Estimated by a model fitted to DFT

Pbcn Rh2O3(100) on I41/amd TiO2(112)
functional: ML-estimated r2SCAN+rVV10
interface separation energy: 1.9 J/m2

Fm-3m ThGe(100)/R-3m CuCrO2(1-102) junction
functional: ML-estimated r2SCAN+rVV10
remark: this method failed a lab check: work of separation
interface separation energy: 1.5 J/m2

I4_1/amd YSi2(001)/Pnma SrHfO3(010) junction
functional: ML-estimated r2SCAN+rVV10
remark: this method failed a lab check: work of separation
interface separation energy: 1.3 J/m2

Cmcm VB(111)/P2_12_12 Pd7Se4(010) junction
functional: ML-estimated r2SCAN+rVV10
interface separation energy: 3 J/m2

Fm-3m ScB12(110)/C2/c Ta6S(10-1) junction
functional: ML-estimated r2SCAN+rVV10
interface separation energy: 5 J/m2

Cmcm ScGe2(010)/P6_3/m Nb3S4(10-10) junction
functional: ML-estimated r2SCAN+rVV10
interface separation energy: 1.7 J/m2

Fm-3m CoSi2(110)/P-31m Ta2N(10-10) junction
functional: ML-estimated r2SCAN+rVV10
interface separation energy: 3.6 J/m2

Immm V3B4(110)/Im-3m Nb(100) junction
functional: ML-estimated r2SCAN+rVV10
interface separation energy: 4.6 J/m2